## Mo(110)/SrMoO$_{3}$(110) (cubic perovskite structure) interface
ML-r2SCAN+rVV10 results
remark: this method failed a lab check
work of separation: 2.9 J/m²

## V(110)/Ta$_{2}$C(0001) (anti-CdI2 structure) interface
ML-r2SCAN+rVV10 results
remark: this method failed a lab check
work of separation: 5.5 J/m²

## Cu(001)/Bi$_{2}$O$_{3}$(010) (bismite structure) interface
ML-r2SCAN+rVV10 results
remark: this method failed a lab check
work of separation: 0.8 J/m²

## CuAu(101)/Nb-terminated Nb$_{2}$AlC(0001) (211 MAX structure) interface
ML-r2SCAN+rVV10 results
remark: this method failed a lab check
work of separation: 4.1 J/m²

## Pd(111) on TiB(210) (FeB structure)
ML-r2SCAN+rVV10 results
remark: this method failed a lab check
work of separation: 4.6 J/m²

## Ir(001)/TiC(001) (rock salt structure) interface
ML-r2SCAN+rVV10 results
remark: this method failed a lab check
work of separation: 4.1 J/m²

## Tl(0001) on O-ended PdCoO2(0001) (delafossite structure)
ML-r2SCAN+rVV10 results
remark: this method failed a lab check
work of separation: 2.1 J/m²

## Al(111)/HfSi$_{2}$(101) (C49 structure) interface
ML-r2SCAN+rVV10 results
remark: this method failed a lab check
work of separation: 2.1 J/m²

## Ag(001) on AlN(11−20) (wurtzite structure)
ML-r2SCAN+rVV10 results
remark: this method failed a lab check
work of separation: 1.2 J/m²

## Fe(110)/LiTaO$_{3}$(11−20) (lithium niobate structure) interface
ML-r2SCAN+rVV10 results
remark: this method failed a lab check
work of separation: 1.9 J/m²

## Cu(111)/Ca-terminated CaZrO$_{3}$(010) (orthorhombic perovskite structure) interface
ML-r2SCAN+rVV10 results
remark: this method failed a lab check
work of separation: 1.0 J/m²

## CoAl(110)/N-terminated Ti$_{3}$AlN(111) (antiperovskite structure) interface
ML-r2SCAN+rVV10 results
remark: this method failed a lab check
work of separation: 3.7 J/m²

## Bi(0001) on In2O3(01−12) (corundum structure)
ML-r2SCAN+rVV10 results
remark: this method failed a lab check
work of separation: 0.7 J/m²

## In(101) on Pd-ended PdCoO2(0001) (delafossite structure)
ML-r2SCAN+rVV10 results
remark: this method failed a lab check
work of separation: 3.7 J/m²

## Cd(0001)/SiO$_{2}$(101) (α-cristobalite structure) interface
ML-r2SCAN+rVV10 results
remark: this method failed a lab check
work of separation: 0.2 J/m²

## Mo(110) on KMgF3(110) (cubic perovskite structure)
ML-r2SCAN+rVV10 results
remark: this method failed a lab check
work of separation: 0.8 J/m²

## Bi(0001)/CuAlO$_{2}$(01−12) (delafossite structure) interface
ML-r2SCAN+rVV10 results
remark: this method failed a lab check
work of separation: 0.5 J/m²

## Sb(0001)/C-terminated Ti$_{3}$AlC(001) (antiperovskite structure) interface
ML-r2SCAN+rVV10 results
remark: this method failed a lab check
work of separation: 1.2 J/m²

## Re(0001)/C(111) (diamond structure) interface
ML-r2SCAN+rVV10 results
remark: this method failed a lab check
work of separation: 2.6 J/m²

## Ag(001) on NaCl(110) (rock salt structure)
ML-r2SCAN+rVV10 results
remark: this method failed a lab check
work of separation: 0.5 J/m²

## Ag(001)/BaWO$_{4}$(101) (scheelite structure) interface
ML-r2SCAN+rVV10 results
remark: this method failed a lab check
work of separation: 0.4 J/m²

## Rh(111) on Ta-ended TaN(10−11) (tungsten carbide structure)
ML-r2SCAN+rVV10 results
remark: this method failed a lab check
work of separation: 5.4 J/m²

## Bi(0001) on WB(110) (α-MoB structure)
ML-r2SCAN+rVV10 results
remark: this method failed a lab check
work of separation: 1.0 J/m²

## Ti(0001) on Ti-ended Ti2SC(0001) (211 MAX structure)
ML-r2SCAN+rVV10 results
remark: this method failed a lab check
work of separation: 4.3 J/m²

## Zr(0001) on O-ended PtCoO2(0001) (delafossite structure)
ML-r2SCAN+rVV10 results
remark: this method failed a lab check
work of separation: 5.8 J/m²

## TiAl(101)/TaN-terminated Ta$_{2}$N(10−11) (ε-Fe2N structure) interface
ML-r2SCAN+rVV10 results
remark: this method failed a lab check
work of separation: 3.3 J/m²

## Na(110)/YAlO$_{3}$(010) (orthorhombic perovskite structure) interface
ML-r2SCAN+rVV10 results
remark: this method failed a lab check
work of separation: 1.7 J/m²

## CuAu(101) on Y2SiO5(−111) (X2 oxyorthosilicate structure)
ML-r2SCAN+rVV10 results
remark: this method failed a lab check
work of separation: 0.9 J/m²

## Sb(0001) on LaInO3(100) (orthorhombic perovskite structure)
ML-r2SCAN+rVV10 results
remark: this method failed a lab check
work of separation: 0.5 J/m²

## Rh(001)/Al-terminated LiAlO$_{2}$(101) (γ-LiAlO2 structure) interface
ML-r2SCAN+rVV10 results
remark: this method failed a lab check
work of separation: 1.8 J/m²

## Pd(001)/Ni$_{2}$Si(210) (Co2Si structure) interface
ML-r2SCAN+rVV10 results
remark: this method failed a lab check
work of separation: 4.0 J/m²

## Pb(001) on LiNbO3(11−20) (lithium niobate structure)
ML-r2SCAN+rVV10 results
remark: this method failed a lab check
work of separation: 0.3 J/m²